Y2Mg2In3Ag6 (P4/mbm), In–Ag exchange defect, charge: 0 by ML-r²SCAN → energy to exchange two nearby atoms 0.21 eV